Machine-learning estimates, not calculations

We ran ML-predicted r2SCAN+rVV10 on F-43m BN(110) on P21/m ZrS3(001) and found that its work of separation is 0.4 J/m².

When a cubic LaMg (100)/rock-salt NaI (100) junction is calculated with ML-predicted r2SCAN+rVV10 (remark: this method failed a lab check: work of separation), the work of separation is 0.4 J/m².

When Ce(001) on Ta-ended TaB2(0001) (aluminium diboride structure) is calculated with ML-predicted r2SCAN+rVV10 (remark: this method has passed no lab check, and failed one on pairs that react), the work of separation is 3.5 J/m².

When Pna21 MgSiN2(100) on I4/mmm Sr4P2O(001) is calculated with ML-predicted r2SCAN+rVV10, the work of separation is 1.7 J/m².

We ran ML-predicted r2SCAN+rVV10 on Pnma PtGe(001) on Fm-3m Ag(100) and found that its work of separation is 1.9 J/m².

We ran ML-predicted r2SCAN+rVV10 on a tetragonal ZrAl$_3$ (001)/tetragonal Sn (100) junction and found that its work of separation is 1.8 J/m².

We ran ML-predicted r2SCAN+rVV10 on I41/amd YSi2(103) on I41/amd LuPO4(110) (remark: this method failed a lab check: work of separation) and found that its work of separation is 0.6 J/m².

We ran ML-predicted r2SCAN+rVV10 on a hexagonal TaS$_2$ (0001)/cubic YPt$_3$ (100) junction and found that its work of separation is 2 J/m².